| Crystal | Symmetry | Theory | Result |
|---|---|---|---|
| Mg2In2O5 | P63/mmc | ML-DFT-r2SCAN | electronic dielectric constant 3.69 |
| Cs₂NaGdH₂F₄ | P-3m1 | ML-DFT-HSE06 | electronic dielectric constant 2.44 |
| Nd2O3 | Imm2 | ML-DFT-HSE06 | electronic dielectric constant 3.85 |
| GaAl₂P₃ | Cc | ML-DFT-r2SCAN | ε_elec from r2SCAN 8.1 |
| gadolinium borate | R-3c | ML-DFT-HSE06 | electronic dielectric constant 3.22 |
| BaGeO2S | Cmcm | ML-DFT-HSE06 | electronic dielectric constant 3.40 |
| Rb3K2NpO6 | C2/m | ML-DFT-HSE06 | electronic dielectric constant 3.00 |
| SrLaAgTeSe₂ | Cmcm | ML-r2SCAN and r2SCAN+rVV10 | electronic dielectric constant 6.66 |
| KAsS₂ | Cc | ML-DFT-r2SCAN | ε_elec from r2SCAN 4.24 |
| Mg2VO3(NbO4) | P3 | ML-DFT-r2SCAN | electronic dielectric constant 3.78 |
| La(SH)₃ | P6₃/m | ML-r2SCAN and r2SCAN+rVV10 | electronic dielectric constant 4.37 |
| BaY₂Ti₃O₁₀ | Cmcm | ML-DFT-HSE06 | electronic dielectric constant 4.42 |
| ZrZn8Ge7O24 | C2/c | ML-DFT-HSE06 | electronic dielectric constant 3.51 |
| AgZn₃AlTeS₄ | P222₁ | ML-DFT-HSE06 | electronic dielectric constant 5.66 |
| NaSr2Nb5O10 | Pmc21 | ML-DFT-HSE06 | electronic dielectric constant 7.23 |
| Na₆U₂B₆TeO₂₁ | P-1 | ML-DFT-r2SCAN | electronic dielectric constant 2.95 |
| LaInBiAsS₆ | C2/m | ML-DFT-r2SCAN | ε_elec from r2SCAN 8.2 |
| Cs₂Zr(OH)₆ | P6₃cm | ML-DFT-HSE06 | electronic dielectric constant 2.67 |
| KMg3(HAsO4)2(AsO4) | P-1 | ML-HSE06, on the structure from r2SCANh | optical dielectric constant ε_∞ calculated with HSE06 2.65 |
| GaSnP₄ | Pbam | ML-DFT-HSE06 | electronic dielectric constant 11.3 |
| MgSr₂GaO₄Br | I4/mcm | ML-DFT-r2SCAN | electronic dielectric constant 3.44 |
| Ni₉O₁₃ | C2/m | ML-DFT-r2SCAN | electronic dielectric constant 8.6 |
| NdPdBi | F-43m | ML-DFT-r2SCAN | ε_elec from r2SCAN 19.7 |
| K2PdS2 | Immm | ML-r2SCAN and r2SCAN+rVV10 | electronic dielectric constant 5.22 |